However they are worded, all statements below give machine-learned estimates of the named method's results, not calculations or measurements. Some random noise has been added.

The binding energy (positive if they attract) (between neutral defects) that ML-predicted hybrid DFT (HSE06) assigns to a pair made of substitutional F on the Si site and substitutional Li on the Ge site in zinc-blende Si₀.₅Ge₀.₅ (#216, ordered arrangement of the alloy atoms) is 3.1 eV.
Within the ML-predicted hybrid DFT (HSE06) approximation, the cumulative binding energy for the dopant-decorated vacancy PZnV in silicon-I (remark: all defects neutral) takes the value 3.5 eV.
ML-predicted hybrid DFT (HSE06) predicts the pairing energy for neutral defects (positive means attraction) for Cu on Ge's site next to Nb on Ge's site in zinc-blende SiGe (F-43m, an ordered alloy) to be 1.4 eV.
Note that the ML-predicted hybrid DFT (HSE06) binding energy (positive if they attract) (between neutral defects) for substitutional gallium on the germanium site paired with substitutional scandium on the germanium site in zinc-blende Si0.5Ge0.5 (an ordered alloy) is 0.5 eV.
For a system consisting of the vacancy–Mn complex (V(Ge)–Mn(Ge)) in zinc-blende SiGe (F-43m, compositionally ordered alloy), the ML-predicted hybrid DFT (HSE06) binding energy Eb (neutral defects, > 0 is attractive) is 0.0 eV.
The ML-predicted hybrid DFT (HSE06) data give the binding energy (positive if they attract) (between neutral defects) for the Fe_i–V_Ge center in diamond-cubic Ge (Fd-3m, No. 227) as 3.3 eV.
The ML-predicted hybrid DFT (HSE06) data give the E_bind (neutral pair from neutral constituents, positive means attraction) for a nearest-neighbor C_Ge–Ni_Ge pair in diamond-cubic Ge as 0.1 eV.
Based on ML-predicted hybrid DFT (HSE06), the association energy (neutral pair from neutral constituents, positive if bound) for a gold interstitial adjacent to a tantalum interstitial in zinc blende SiGe (atomically ordered alloy) is estimated at 1.0 eV.
Property: total neutral-cluster binding energy; system: the dopant-decorated vacancy Te2P2V in diamond-cubic Ge (Fd-3m); ML-predicted hybrid DFT (HSE06) value: 7.71 eV.
The predicted total complex binding energy (summed formation energies of the neutral constituents minus that of the neutral cluster) for a monovacancy with three In and one Bi substituted in its first shell in diamond cubic Si, using ML-predicted hybrid DFT (HSE06), is 6.48 eV.
With the ML-predicted hybrid DFT (HSE06) functional, the total cluster binding energy for a vacant site bordered by two P and one N in substitutional positions in α-Ge (remark: all defects neutral) works out to about 4.87 eV.
ML-predicted hybrid DFT (HSE06) puts the trapping energy (energy released when the neutral cluster binds one more neutral interstitial) for the As2V complex in Si after capturing the Na_i defect at 2.51 eV.
Our ML-predicted hybrid DFT (HSE06) estimate of the binding energy of the complex (neutral pair from neutral constituents, > 0 is attractive) for In on Si's site next to interstitial Nb in diamond cubic Si (Fd-3m) is 1.55 eV.
In the ML-predicted hybrid DFT (HSE06) description of the defect in diamond-cubic Ge (Fd-3m) made by adding Li at an interstitial site to a monovacancy with one Sn substituted in its first shell, the capture energy (drop in energy on adding one neutral interstitial to the neutral cluster) is 1.2 eV.
With ML-predicted hybrid DFT (HSE06), the binding energy of the complex (neutral defects, energy released on pairing) for the complex formed by tin at a substitutional site and niobium at a substitutional site in elemental silicon (Si) is 0.9 eV.
